Estimates, from a fitted model

# ML-estimated bandgap [eV]; ML-estimated highest zone-center phonon frequency [cm⁻¹]; ML-estimated modulus of compression [GPa]; ML-estimated enthalpy of formation [eV per atom]
SnSmCsS4 is 2.68, 370, 24.9, -1.47
SrGa6Ni6Se16 is 1.14, 310, 43.5, -0.67
Mn2.97Ni0.03Fe2Ge3O12 is 2.01, 780, 153, -1.95
WFe2Cd4O9 is 1.91, 740, 139, -1.63
CuCSNI0.02F0.02 is 3.82, 2200, 37.3, 0.15
Hf0.9Co0.1O2 is 3.83, 800, 201, -3.60
GaN5C3 is 4.50, 2600, 22.4, 0.22
SrAl0.16B1.84H8 is 6.52, 2400, 24.5, -0.36
Rb3Ag9As4S16 is 2.16, 410, 34.0, -0.38
MoCa3O6 is 2.94, 780, 123, -2.94
BiCuSN is 0.79, 650, 80, 0.04
In4Ag0.4Cu1.6Te7 is 0.88, 180, 33.0, -0.35
Y2SrSe4 [#220] is 2.37, 220, 59, -2.21
K2.85Na0.15Sb is 1.14, 160, 14.2, -0.51
Yb2CaSe4 [#220] is 1.92, 210, 61, -2.02
LiP3Se6 is 2.12, 520, 21.2, -0.34
KHgI2.4Br0.6 is 2.64, 190, 13.4, -0.92
Ga4GdNaSe8 [#70] is 2.42, 290, 37.7, -1.07
Ag9Eu3Se14Si2As is 1.26, 390, 48.3, -0.71
SnLi4S4 is 3.16, 450, 31.7, -1.22
AlPrS3 is 2.73, 450, 83, -1.89
K0.6Rb0.4Ag5S3 is 1.25, 290, 42.3, -0.37
FeN2Hf2S2 is 1.47, 630, 131, -1.49
Al0.94In0.06N is 5.33, 780, 200, -1.54
Rb2NbCu0.05Ag0.95Se4 is 2.11, 300, 17.1, -0.99
RbSrSb is 1.31, 130, 21.4, -0.88
NiNa2SiSe4 is 1.37, 470, 32.0, -0.80
CaBaGe is 0.84, 190, 32.3, -0.65
Sr2Ni0.11Zn0.89TeO6 [#12] is 4.10, 760, 140, -2.34
MgYSeN is 2.74, 470, 93, -1.72
BaY2S0.8Se3.2 is 2.39, 260, 56, -2.29
Re3I6O6F11 is 1.76, 1000, 15.4, -1.49